These calculated values have been blurred a little, so none is exact.

[approximate r2SCAN+rVV10 with HSE06 band edges] The conduction band offset of the top layer with respect to the bottom layer for the 2D heterostructure Ca(OH)₂/Mo₀.₂₅W₀.₇₅S₂ is about 3.60 eV.
According to approximate r2SCAN+rVV10 with HSE06 band edges, the valence band offset of the bottom layer with respect to the top layer for the 2D heterostructure Mo₀.₅W₀.₅S₂/ZrSeS (remark: this method failed a lab check: barrier for holes) equals about 0.0 eV.
Within the approximate r2SCAN+rVV10 with HSE06 band edges approximation, the conduction band offset of the top layer with respect to the bottom layer for the 2D heterostructure WTe₂/PtSSe takes the value about 0.25 eV.
In approximate HSE06 hybrid DFT, the E_b for Vac_As (q = +1) + Vac_In (q = -1) ⇌ (Vac_As–Vac_In) (q = 0) (positive = bound) associated with the complex formed by an As vacancy defect and an In vacancy defect in CuAu-I ordered In₀.₅Ga₀.₅As (P4̄m2, tetragonal, ordered alloy) (remark: v_In can rearrange into a lower defect) is about 1.0 eV.
Our approximate r2SCAN+rVV10 estimate of the interface separation energy for Pm-3n Mo3Ga(100) on Cmcm Ca3VN3(100) (remark: this method failed a lab check: work of separation) is 1.6 J/m^2.
Entry for the complex formed by Cl replacing O and Ga replacing Al in corundum (alumina) (remark: some electrons of Ga_Al(-2) may be the host's own): approximate HSE06 hybrid DFT E_b for Cl_O (q = +1) + Ga_Al (q = -2) ⇌ (Cl_O–Ga_Al) (q = -1) (positive = bound) = about 1.94 eV.
Applied to the complex formed by F replacing O and an O vacancy defect in C-type yttrium oxide, approximate r2SCAN meta-GGA gives the lowest energy found at a separation of 4.57 Å relative to the nearest-neighbor pair (charge state +3) as about 0.38 eV.
Going by approximate r2SCAN+rVV10 with HSE06 band edges, the valence band offset of the bottom layer with respect to the top layer for the 2D heterostructure In2Se3-tet/PtSTe (remark: this method failed a lab check: barrier for holes) should be about 0.3 eV.
At the approximate r2SCAN meta-GGA level, the E(dopant in Al₀.₂₅Ga₀.₇₅N) − E(dopant in GaN) for C in place of N at the interface of Al0.25Ga0.75N on GaN(0001) (2.85×10¹⁴ per cm²) is about 0.4 eV.
Entry for the 2D heterostructure ZrS₃/WSi₂N₄ (remark: this method failed a lab check: barrier for holes): approximate r2SCAN+rVV10 with HSE06 band edges valence band offset of the bottom layer with respect to the top layer = 1.2 eV.
Method: approximate r2SCAN meta-GGA; property: E_b for Ti_Hf (q = 0) + Fᵢ (q = 0) ⇌ (Ti_Hf–Fᵢ) (q = 0) (positive = bound); structure: the complex formed by Ti replacing Hf and F at an interstitial site in monoclinic hafnium oxide (remark: the host may rearrange around Ti_Hf–F_i(0); Ti_Hf–F_i can rearrange into a lower defect; the host may rearrange around F_i(0); F_i can rearrange into a lower defect); value: 0.3 eV.
In this work, the change in the band offsets of In₀.₂₅Ga₀.₇₅As relative to GaAs for Fe in place of Ga or In at the interface of In0.25Ga0.75As on GaAs(001) (1.56×10¹⁴ per cm²) at the approximate HSE06 hybrid DFT level is about 0.00 eV.
